Machine-learning estimates, not calculations

{"formula": "zinc-blende CdTe", "case": "Na_Cd-P_Te pair", "xc": "ML-predicted HSE06", "neutral-state association energy [eV]": 1.07}
{"formula": "monoclinic ZrO2", "sg": "P21/c", "case": "Hf on the Zr sublattice and the S_O substitutional defect on neighbouring sites", "xc": "estimated HSE06", "binding energy in the neutral charge state [eV]": -0.03}
{"formula": "2H-MoS2", "case": "nearest-neighbor pair of a molybdenum vacancy and sodium replacing a molybdenum atom", "xc": "ML-estimated HSE06", "complex binding energy with E_F at the conduction band's bottom [eV]": 0.2}
{"formula": "CaF2", "sg": "Fm-3m", "case": "Ga on Ca's site next to Y on Ca's site", "xc": "surrogate HSE06", "neutral-state association energy [eV]": 2.53}
{"formula": "germanium", "case": "Si occupying one Ge site with substitutional Be on the Ge site as its nearest neighbour", "xc": "estimated HSE06", "binding energy (positive if they attract) (Fermi level at the valence band's top) [eV]": -0.11}
{"formula": "litharge-type SnO", "case": "complex of Na substituting for Sn and Ta substituting for Sn", "xc": "estimated HSE06", "binding energy of the pair in charge state 0 [eV]": 0.31}
{"formula": "monoclinic HfO2", "case": "complex of bromine at an oxygen site and a Cu_i interstitial", "xc": "ML-estimated HSE06", "charge-conserving binding energy for Br_O(+1) + Cu_i(-1) → Br_O–Cu_i(0) [eV]": 0.88}
{"formula": "4H-SiC", "case": "substitutional N on the C sublattice next to a Be_i interstitial", "xc": "ML-predicted HSE06", "fixed-charge binding energy (q = 0) [eV]": 0.42}
{"formula": "zinc-blende GaP", "case": "complex of an extra K atom between lattice sites and the Cl_P substitutional defect at nearest-neighbour separation", "xc": "surrogate HSE06", "defect-pair binding energy for Cl_P(0) + K_i(+1) + 2 e⁻ → Cl_P–K_i(-1) [eV]": 0.34}
{"formula": "wurtzite BeO", "case": "C on O's site next to interstitial Cr", "xc": "ML-predicted HSE06", "binding energy (Fermi level at the valence band's top) [eV]": -3.65}
{"formula": "β-Ga2O3", "case": "single B atom replacing Ga next to an interstitial O atom", "xc": "ML-estimated HSE06", "energy released by the reaction B_Ga(+1) + O_i(+1) → B_Ga–O_i(+2) [eV]": 0.94}
{"formula": "tetragonal GeO2", "case": "Sc_Ge-V_O complex", "xc": "estimated HSE06", "pair binding energy at total charge +1 [eV]": 1.13}
{"formula": "cubic Y₂O₃", "sg": "Ia3̄", "case": "pair made of a vanadium interstitial defect and an indium atom occupying an yttrium lattice site", "xc": "estimated HSE06", "pair binding energy (energy released on pairing) for In_Y× + vanadiumᵢ• → (In_Y–vanadiumᵢ)• [eV]": 0.47}
{"formula": "cubic InP", "sg": "F-43m", "case": "C_P-Ge_In pair", "xc": "ML-estimated HSE06", "binding energy (Fermi level at mid-gap) [eV]": 0.47}
{"formula": "rhombohedral LaAlO3", "case": "nearest-neighbor pair of Zn on the La site and S replacing an O atom", "xc": "ML-estimated HSE06", "Fermi-level-dependent binding energy at the valence band's top [eV]": 1.84}
{"formula": "wurtzite AlN", "case": "Fe occupying one Al site paired with Al at an interstitial site at nearest-neighbour distance", "xc": "ML-estimated HSE06", "reaction energy gain for Fe_Al(-1) + Al_i(-1) → Fe_Al–Al_i(-2) [eV]": 1.48}